At the ML-r²SCAN level, Ba7Au4Zn (Cm) shows an ω$_{p}$ of 1.8 eV.